Machine-learning estimates, not calculations

Calculations on the Cl_i-Mn_i complex in theta-Al2O3 with ML-estimated HSE06 (remark: shallow levels aren't counted) yield a E(+3/+2) − E_VBM of 1.18 eV.
Calculations on a single Y atom replacing Zn adjacent to S substituting for O in wurtzite ZnO with ML-estimated HSE06 yield a fixed-charge binding energy (q = +1) of -0.18 eV.
Calculations on a complex of a single Si atom replacing Hf and Be on the Hf sublattice at nearest-neighbour separation in monoclinic HfO2 with ML-HSE06 (remark: shallow levels aren't counted) yield a position of the -3/-4 level above the VBM of 5.43 eV.
Calculations on the Mn_B-C_i complex in h-BN (P63/mmc) with ML-predicted HSE06 (remark: shallow levels aren't counted) yield a E(-1/-2) − E_VBM of 4.59 eV.
Calculations on the As_O-Cr_i complex in β-Ga2O3 with surrogate HSE06 (remark: shallow levels aren't counted) yield a transition level above valence band (0/-1) of 4.06 eV.
Calculations on the first-neighbour pair formed by an interstitial N atom and one N atom in an interstitial position in A-type La2O3 with estimated HSE06 (remark: shallow levels aren't counted) yield a +2/0 level relative to the VBM of 2.6 eV.
With ML-estimated HSE06, we obtain for the 1NN complex of Cd substituting for Ga with the Nb_Ga substitutional defect in hexagonal GaN a E_B (neutral) of 2.92 eV.
Calculations on the +3 state of the interstitial La atom in WS2 (bulk 2H) with ML-estimated r2SCAN yield a hopping barrier for long-range diffusion of 1.46 eV.